Rough figures, taken from calculations and perturbed at random

monoclinic HfO2 (P21/c), Ba on Hf's site next to Ca on Hf's site by approximate HSE06 hybrid DFT (remark: the host may rearrange around Ba_Hf–Ca_Hf(0); the host may rearrange around Ba_Hf–Ca_Hf(-2)) -> (0/2−) defect level above the top of the valence band 1.64 eV